Approximate values: calculated results with some random noise added.

For an O–C defect pair (Oᵢ–C_N) in β-Si₃N₄, the metastable transition level below conduction band (-1/-2) expected from approximate HSE06 is about 0.69 eV.
Property: hole barrier from the first layer into the second; system: Si0.125Ge0.875/Al0.625Ga0.375As0.875P0.125 on Ge(110); approximate HSE06 + spin-orbit coupling value: about 0.83 eV.
The short answer is that the approximate HSE06 top of the highest hop in which the guest moves for vacancy-mediated Ti diffusion on the In sublattice in zinc blende InP (F4̄3m, -2 charge state) is 1.60 eV.
System: vacancy-mediated Bi diffusion on the Si sublattice in 4H-SiC (P6₃mc, +1 charge state, unpaired electrons: 2); functional: approximate r2SCAN; top of the highest hop in which the guest moves: 5.0 eV.
The approximate HSE06 + spin-orbit coupling result for the shift of the electron barrier of the Ga-for-Ge substitution at plane 4, site 3 (2 Ge + 2 Si coordination) in a-Ti₀.₅₀(Si,Ge)0.50-on-Si₀.₅Ge₀.₅ contact sample 1 is 1.0 eV.
The approximate r2SCAN data give the transition level above valence band (+2/0) for a vacancy–Te defect pair (V_As–Te_As) in B3 AlAs (remark: Te_As–v_As can rearrange into a lower defect) as 0.37 eV.
The approximate LDA (Quantum ESPRESSO, on a learned potential's structure, mesh ang: 32) prediction for the segregation energy per defect of the Mo Σ3(111) GB with interstitial S at site 1 is about -2.04 eV.
Method: approximate r2SCAN; property: migration barrier (along [0 0 1]); structure: Li diffusing interstitially in rutile SnO₂ (P4₂/mnm, +1 charge state); value: about 0.29 eV.
The binding energy (positive if they attract) (La_Hf(+1) + Ta_Hf(+1) → La_Hf–Ta_Hf(+2)) for a Ta–La defect pair (Ta_Hf–La_Hf) in m-HfO₂ (remark: the host may rearrange around La_Hf–Ta_Hf(+2); the host may rearrange around La_Hf(+1)), according to approximate HSE06, is about -0.17 eV.
Result for a film of cubic CoAl(110) on rhombohedral Bi₂Se₃(0001) (remark: this method failed a lab check: a barrier's change between two metals on one substrate), approximate r2SCAN+rVV10 with HSE06 band edges level, hole barrier: about 0.8 eV.
In the approximate r2SCAN+rVV10 with HSE06 band edges description of a vertical MoSeTe/BiI₃ heterostructure of monolayers, the electron barrier from the lower sheet into the upper is 1.11 eV.
The approximate r2SCAN data give the metastable transition level above valence band (-1/-2) for a H–F defect pair (Hᵢ–Fᵢ) in monoclinic ZrO₂ (remark: F_i–H_i can rearrange into a lower defect) as about 2.6 eV.
When N on Se's site next to N on Se's site in zinc-blende ZnSe (F-43m) (remark: the host may rearrange around N_Se–N_Se(+2)) is treated with approximate HSE06, the metastable transition level below conduction band (+2/+1) is about 1.4 eV.
